Estimates for ideal, clean interfaces

Formula  Theory  Remark  Result
R$\bar{3}$m KErS$_{2}$(0001)/P2$_{1}$/m PbTi$_{3}$O$_{7}$(001) interface  estimated r2SCAN+rVV10  -  separation work 0.83 J m⁻²
P$\bar{4}$m2 HgCdTe$_{2}$(100) [zincblende (110)]/I4/mmm OsAl$_{2}$(110) interface  estimated r2SCAN+rVV10  -  separation work 1.51 J m⁻²
I4/mcm Ir$_{3}$Si(101)/R$\bar{3}$c Ni$_{3}$C(10$\bar{1}$4) interface  estimated r2SCAN+rVV10  -  separation work 4.32 J m⁻²
Fm$\bar{3}$m Ir(110)/Pm$\bar{3}$n Nb$_{3}$Sn(111) interface  estimated r2SCAN+rVV10  -  separation work 6.16 J m⁻²
Ti(0001) on top of Ta-terminated Ta$_{2}$N(0001) (ε-Fe2N type)  estimated r2SCAN+rVV10  this method has passed no lab check, and failed one on pairs that react  ideal work of separation (W$_{sep}$) 5.13 J m⁻²
Pm-3m PrHg(111) on Fm-3m RbBr(110)  estimated r2SCAN+rVV10  this method failed a lab check: work of separation  separation work 0.47 J m⁻²
Fm$\bar{3}$m TaC(100)/P6$_{3}$/mmc Ta$_{2}$GaC(0001) interface  estimated r2SCAN+rVV10  -  separation work 4.01 J m⁻²
R-3m Pt3Te4(0001) on I-42d CaGeN2(110)  estimated r2SCAN+rVV10  this method failed a lab check: work of separation  separation work 0.58 J m⁻²
P6$_{3}$/mmc Tc(0001)/P$\bar{4}$2$_{1}$c Pd$_{4}$S(100) interface  estimated r2SCAN+rVV10  -  separation work 4.06 J m⁻²
P63/mmc Co(0001) on Pm-3m YPt3(100)  estimated r2SCAN+rVV10  -  separation work 3.92 J m⁻²
Fm-3m ZrB12(110) on P21/c Ba2TiO4(10-1)  estimated r2SCAN+rVV10  this method failed a lab check: work of separation  separation work 2.03 J m⁻²
Im$\bar{3}$m Na(110)/P4$_{2}$/mnm TaO$_{2}$(110) interface  estimated r2SCAN+rVV10  -  separation work 1.05 J m⁻²
I4/mmm Gd$_{2}$BiO$_{2}$(001)/Cmcm ScGe$_{2}$(001) interface  estimated r2SCAN+rVV10  -  separation work 2.14 J m⁻²
Fm$\bar{3}$m Ir(100)/Fm$\bar{3}$m KI(110) interface  estimated r2SCAN+rVV10  this method failed a lab check: work of separation  separation work 0.78 J m⁻²
I$\bar{4}$2d ZnSnP$_{2}$(100)/I$\bar{4}$ ZnIn$_{2}$Se$_{4}$(001) interface  estimated r2SCAN+rVV10  -  separation work 0.77 J m⁻²
P$\bar{4}$m2 HgCdTe$_{2}$(112) [zincblende (110)]/F$\bar{4}$3m ZnS(110) interface  estimated r2SCAN+rVV10  -  separation work 0.3 J m⁻²